Provenance: each value below was estimated by a machine-learned model emulating the named method, and none was calculated or measured. Some random noise has been added.

Turning to the first-neighbour pair formed by the Ti interstitial and a single Hf atom replacing Si in silicon, the ML-predicted HSE06 neutral complex binding energy amounts to about 1.00 eV.
Turning to Cu(111)/M′-fergusonite-type YTaO4(010) with 0.40 ML of S between film and substrate (remark: this method failed a lab check: a work of adhesion's change between two substrates), the ML-predicted r2SCAN+rVV10 work of separation amounts to about 0.31 J/m2.
Property: relaxed work of separation (cost per unit area of detaching the film, with the impurity on the more favourable face); system: Pd(001) on rutile-type RuO2(100) with H at an areal density of 7.2 nm^-2 between them (remark: not checked against measurements); ML-predicted r2SCAN value: 1.1 J/m².
We consider an interstitial Ta atom added to a vacant site bordered by four In in substitutional positions in Si, for which the ML-predicted HSE06 sequential binding energy (energy with which the preformed neutral cluster holds one further neutral interstitial) is 1.0 eV.
In this work, the defect binding energy (pair and separate parts all uncharged, positive means bound) for the C-on-As substitution adjacent to H occupying one As site in zinc-blende AlAs at the ML-predicted HSE06 level is 0.8 eV.
Next is the nearest-neighbour configuration of Sb substituting for O and substitutional Ni on the Ti site in anatase TiO2, where ML-predicted HSE06 puts the pair dissociation energy (energy needed to split the neutral pair into isolated neutral defects) at 3.9 eV.
Method: ML-predicted HSE06; property: neutral-pair binding energy (positive when the pair is more stable than its separate neutral parts); structure: BN (F-43m) containing Mo occupying one B site and substitutional S on the N site as nearest neighbours; value: -0.3 eV.
Based on ML-predicted HSE06, the neutral-pair binding energy (positive when the pair is more stable than its separate neutral parts) for a single B interstitial and O at a site normally held by P side by side in GaP (F-43m) is estimated at about 3.1 eV.
Next is the Sn_In substitutional defect immediately neighbouring interstitial Li in In2O3 (Ia-3), where ML-predicted HSE06 puts the neutral complex binding energy at -0.01 eV.
Next is silicon containing a single Mo interstitial attached to a dopant-vacancy complex of composition Sb4V, where ML-predicted HSE06 puts the incremental binding energy (separate cluster and interstitial minus the combined complex, all neutral) at about 1.3 eV.
Estimated binding energy for the 1NN complex of Mo at a site normally held by Si with O at an interstitial site in silicon (remark: all defects neutral) (ML-predicted HSE06): about 0.9 eV.
The predicted relaxed adhesion energy (work per area to split the interface, minimized over which surface keeps the impurity) for Cr(110) on wurtzite-type ZnO(10-10) with 4.0e14 atoms/cm² of C trapped beneath the film (remark: not checked against measurements), using ML-predicted r2SCAN, is about 1.29 J/m2.
The work of separation (relaxed, with the impurity staying on whichever surface gives the lower energy) obtained with ML-predicted r2SCAN for Ba(110)/rock salt-type VC(110) with 4.6 atoms/nm² of Cl between film and substrate (remark: not checked against measurements) is 2.10 J/m2.
For reference, the ML-predicted HSE06 complex binding energy (sum of the two neutral formation energies minus that of the neutral pair) for interstitial Na and Te at a site normally held by As on neighbouring sites in zinc-blende BAs is about 0.4 eV.
For a system consisting of substitutional Be on the Si site at the interface between Au3Zn and Si(111) (remark: an idealized interface), the ML-predicted r2SCAN segregation energy (energy change on moving the dopant from inside the semiconductor to its most stable interface site) is -0.98 eV.
